These calculated values have been blurred a little, so none is exact.

When monolayer GaS stacked on monolayer ZrNCl is treated with approximate r2SCAN+rVV10 with HSE06 band edges, the conduction-band offset (GaS minus ZrNCl) is 0.37 eV.
For the carbon-magnesium pair (C_O–Mg_Hf) in ferroelectric orthorhombic HfO₂, the lowest energy found at a separation of 4.02 Å relative to the nearest-neighbor pair (charge state -4) at the approximate DFT (r2SCAN) level of theory is about -0.34 eV.
With approximate DFT (r2SCAN), the highest transition-state energy among solute hops for v_Ti-mediated Nb_Ti diffusion in rock-salt TiC (Fm-3m, No. 225) (remark: The search reached its limit of time before it had tried every likely hop, so a lower path is likelier than usual; The C atoms round a vacancy of Ti can bond to each other in many ways, of which a search meets only some) is about 6.39 eV.
Density functional theory with approximate r2SCAN (VASP, relaxed, k points: 4, spin orbit: False) puts the electron barrier height shift for Sn_Si at the a-Ti₀.₅₀(Si,Ge)0.50/Si₀.₅Ge₀.₅ contact (sample 13, plane 2, site 1, neighbours: 1 Ge, 3 Si) at about -0.03 eV.
Within approximate hybrid DFT (HSE06), the migration barrier in all three dimensions for interstitial magnesium (Mgᵢ) diffusion in zinc-blende GaSb (F-43m, No. 216, doubly positive) comes to 0.46 eV.
Estimated segregation energy E_seg from the bulk for the a-Ti₀.₃₃Si₀.₆₇/Si interface (sample 2) with C in a cavity of the amorphous film (site 1, no adjacent atoms) (approximate r2SCAN (VASP, relaxed)): about 0.18 eV.
Density functional theory with approximate hybrid DFT (HSE06) puts the binding energy (> 0 is attractive) for neutral pair from neutral constituents for the selenium-selenium pair (Se_P–Se_P) in zinc-blende InP (F-43m, No. 216) at 0.42 eV.
Going by approximate DFT (r2SCAN), the upper-bound migration energy E_m parallel to the (0 1 0) plane for interstitial beryllium (Beᵢ) diffusion in ordered ferroelectric HfZrO₄ (Pc, No. 7, doubly positive) should be about 0.7 eV.
Method: approximate DFT (r2SCAN); property: migration barrier in all three dimensions; structure: interstitial palladium (Pdᵢ) diffusion in zinc-blende ZnSe (F-43m, No. 216, net charge 0) (remark: The lowest form's or the saddle's largest moves, in the smaller cell and then in HSE06, add up to over 0.8 Å, so HSE06's value is less sure); value: 0.20 eV.
Method: approximate DFT (r2SCAN); property: segregation energy at the most favorable site; structure: the I impurity in Co at T = 750 K; value: about -1.5 eV.
Here the (2+/0) transition level below the conduction band for the tellurium-hydrogen pair (Te_As–Hᵢ) in zinc-blende AlAs (remark: Te_As–H_i(+2) is lower with its parts further apart) is given by approximate hybrid DFT (HSE06) as 1.80 eV.
For the metastable (2-/3-) triple acceptor level below the conduction band for La on Sr's site next to a vacancy of Ti in tetragonal SrTiO3 (I4/mcm) (remark: sensitive to the host's soft mode; the perfect host can distort, which the reference lacks; La_Sr–v_Ti can rearrange into a lower defect), the approximate hybrid DFT (HSE06) value is 2.8 eV.
